Surrogate-model predictions

With ML-estimated r2SCAN+rVV10, we obtain for the InGaSb2(100) [zincblende (110)]/La2Zr2O7(110) interface a separation work of 0.48 J/m².

Calculations on the NdS2(010)/c-BN(100) interface with ML-estimated r2SCAN+rVV10 yield a separation work of 1.36 J/m².

With ML-estimated r2SCAN+rVV10, we obtain for the tetragonal GeO2(110)/c-BN(110) interface a separation work of 0.27 J/m².

Calculations on Pm-3m LaB6(111) on Cmcm CsCuO(010) with ML-estimated r2SCAN+rVV10 (remark: this method failed a lab check: work of separation) yield a separation work of 0.98 J/m².